compound  symmetry  functional  elastic constant (C33) [GPa]
BaSr6Te3S3  P-6  ML-r2SCAN+rVV10  76
Hf4TiZn3  P4/mmm  ML-DFT-r2SCAN  144
LiTi8Ag15Ir  C2/m  ML-DFT-r2SCAN  174
C10H12CoN2O6S  C2/c  ML-r2SCAN+rVV10  48
Mg8MoGa2  C2/m  ML-DFT-r2SCAN  92
InBiRu2O7  Imma  ML-DFT-r2SCAN  316
CrSn3  R-3m  ML-DFT-r2SCAN  99
ordered Sr0.25Ba0.75S  R-3m  ML-DFT-r2SCAN  77
Ag2Au7In2  Immm  ML-DFT-r2SCAN  149
SrScAuTe3  Cmcm  ML-r2SCAN+rVV10  84
Ca6IrO2  C2/m  ML-r2SCAN+rVV10  74
LiCoBr2F  Amm2  ML-r2SCAN+U  45
Cr14Ge2Mo12C3  P-3m1  ML-DFT-r2SCAN  397
Zr3Sc12Zn8In  R3m  ML-DFT-r2SCAN  163
SrZn3Bi3Rh3O13  R-3c  ML-DFT-r2SCAN  191
SrZn14Ag14Pd9  P-3  ML-DFT-r2SCAN  148